Values estimated by a neural network for known or invented materials

With ML-r2SCAN, we obtain for the (11-26) surface plane of Nb-Re-Os compound Nb3ReOs (R-3m, rhombohedral) an E_surf of 3.2 J/m².

With ML-r2SCAN+rVV10, we obtain for Ca(111) on ZrSi(210) (FeB structure) (remark: this method failed a lab check) an interfacial cleavage energy of 1.8 J/m².

With ML-r2SCAN+rVV10 with HSE06 band edges, we obtain for a vacant Al site in AlGa3TeSe3 (Cm, monoclinic) (growth conditions giving the lowest defect formation energy) (remark: further charges may be stable) an energy of defect formation with the Fermi level at the gap centre of 1.7 eV.

With ML-r2SCAN, we obtain for the silicon(111)/Ni3Sn4 interface, with Pt segregated at the interface an interfacial energy per unit area (γ_int) of 0.1 J/m².

With ML-r2SCAN+rVV10, we obtain for amorphous Sc34La24Si22Al20 oxide (remark: a learned potential made the glass) a Young's modulus of elasticity of 100 GPa.

Calculations on a substitutional Be impurity at the B site in dolomite-type MgSnB2O6 (growth conditions giving the lowest defect formation energy) with ML-r2SCAN with HSE06 band edges (remark: further charges may be stable) yield an energy of defect formation with the Fermi level at the gap centre of 1.2 eV.

With ML-r2SCAN, we obtain for SrPa2Be2Al8C10 (R3m) an estimated energy band gap of 0.5 eV.

With ML-r2SCAN with HSE06 band edges, we obtain for the gallium nitride (10-10)/nitinol interface (remark: this method failed a lab check) an n-type barrier height of 0.6 eV.

With ML-r2SCAN, we obtain for the (021) surface of Ca2Au5Cu5 (Pmmm) an E_surf of 1.1 J/m².

Calculations on Pb3Hg2SnAcCa (P2_1/c, monoclinic) with ML-r2SCAN+rVV10 yield a plasma frequency of 3.6 eV.

With ML-r2SCAN, we obtain for the strontium hafnium molybdenum oxide Sr24Hf5MoO36 (P-3, trigonal) (remark: without LO-TO splitting) a highest-frequency Γ mode without LO–TO splitting of 671 cm-1.

With ML-HSE06, we obtain for a substitutional vanadium impurity at the Hf site in tetragonal HfO2 (remark: further charges may be stable) a transition level ε(0/+) measured from the VBM of 2.2 eV.

With ML-r2SCAN, we obtain for the titanium iridium carbide Ti3IrC (Imma, orthorhombic) a formation energy from the elements of -0.9 eV atom⁻¹.

Calculations on strontium stannate/Na0.5K0.5NbO3, strained to KSbO3 (001) with an ML model of a dielectric-dependent hybrid + SOC (remark: this method failed a lab check) yield a conduction band offset ΔEc (positive if lower in the first layer) of -0.9 eV.

With ML-r2SCAN, we obtain for BaMn12 (I-4m2) an estimated energy band gap of 0.0 eV.

Calculations on MgCaNaSiN3 (C2/m, monoclinic) with ML-r2SCAN yield a hole effective mass of 1.6 m₀.

Calculations on Hf0.64Mg0.32Sr0.04O1.497N0.096 glass with ML-r2SCAN+rVV10 (remark: a learned potential made the glass) yield a Young's modulus of elasticity of 139 GPa.

With an ML model of a dielectric-dependent hybrid + SOC, we obtain for KNbO3/LaAl0.75Y0.25O3 on AgTaO3(001) (remark: this method failed a lab check) a valence band offset ΔEv (positive if lower in the second layer) of 0.0 eV.

Calculations on MoHoO4F (C2/c, monoclinic) with ML-r2SCAN yield an effective mass of electrons of 2.3 m₀.

Calculations on Sr and Ca on each other's sites in ordered Sr1.5Ca0.5Sn (Ibam, orthorhombic) (charge: 0) with ML-r2SCAN yield a site-exchange energy for two neighboring atoms of 0.1 eV.

With ML-r2SCAN+rVV10 with HSE06 band edges, we obtain for Cs2PtC2(10-10) covered by CaIn2P2(10-12) a valence band offset ΔEv (positive if lower in the substrate) of 0.5 eV.

With ML-HSE06 + SOC, we obtain for Ga0.125Al0.875Sb/indium arsenide, strained to GaAs (001) (remark: this method failed a lab check) a conduction band offset ΔEc (positive if lower in the first layer) of -0.6 eV.

Calculations on the (11-20) surface of Li3YCu8 (P3m1) with an ML model of the study of adsorption in HSE06+D4 (starting from r2SCAN's structures) yield an energy change on hydrogen adsorption using the HSE06 hybrid functional with Grimme's D4 dispersion of -0.7 eV.

Calculations on tin dioxide (101) with a gold(111) overlayer with ML-r2SCAN+rVV10 (remark: this method failed a lab check) yield an interfacial cleavage energy of 1.1 J/m².

With ML-r2SCAN, we obtain for the (001) surface plane of europium manganese germanide EuMnGe2 (P2_1/m, monoclinic) an E_surf of 0.9 J/m².

With ML-r2SCAN, we obtain for a neutral vacant U site in URbO3I (P2_1/m, monoclinic) (U-rich limit) a ΔEf of 13.2 eV.

Calculations on bilayer Cl2Se2O with ML-r2SCAN+rVV10 (remark: this method failed a lab check) yield a reversible work of separation per unit interface area of 0.23 J/m².

Calculations on a BaRbAsS4(111) slab (Cm, monoclinic) (from the bulk band edges) with ML-r2SCAN+rVV10 yield a VBM depth below vacuum of 5.2 eV.

Calculations on the (111) surface plane of Li-Hg-Pb compound Li2HgPb (Fm-3m, cubic) with ML-r2SCAN yield a work function Φ of 3.5 eV.

With ML-r2SCAN, we obtain for Zn4Mg6Sb5P15 (R-3m, rhombohedral) an electronic dielectric permittivity εel (r2SCAN meta-GGA) of 11.

Calculations on titanium trialuminide (001)/tantalum oxynitride (11-1) with ML-r2SCAN+rVV10 with HSE06 band edges (remark: this method failed a lab check) yield an n-type barrier height of 0.4 eV.

With ML-r2SCAN, we obtain for Ba6PrYB6O18 (R-3, rhombohedral) (temperature: 300) an isotopically pure average lattice thermal conductivity at 300 K (r2SCAN, BTE) of 1.2 W/(m·K).